# Estimates from a network trained on simulations for materials that may not exist (not simulated directly)

We ran ML-r2SCAN meta-GGA on Y2Si4Pd3Pt12 (space group C2/m) and found that its theoretical density is 14.5 g/cm³. We ran ML-r²SCAN+rVV10 on O3H6BiI2HgS2 (space group C2/c) and found that its elastic constant C33 is 37 GPa. We ran ML-r2SCAN meta-GGA on Be2CdO3 (space group Pmmn) and found that its theoretical density is 5.31 g/cm³. When La3ScZn2 (space group P4/mmm) is calculated with ML-r2SCAN meta-GGA, the ε″ (interband, 1 eV) is 41.7. We ran ML-r²SCAN+rVV10 on Ba2U2La (space group P4/nmm) and found that its magnetic moment is 0.001 μ_B/atom. We ran ML-r2SCAN meta-GGA on RuScLa2 (space group Pnma) and found that its optical absorption per unit volume of a small spherical particle in water between 400 and 700 nm is 14.1 μm²/μm³. When a neutral Y vacancy in Y5ZnAl4 (space group P4/mmm) (Y-rich) is calculated with ML-r2SCAN meta-GGA, the change in total magnetic moment is 0.00 μ_B. We ran ML-r2SCAN meta-GGA on Al5Au3Pd2 (space group P-4m2) and found that its ε″ (interband, 5 eV) is 5.49.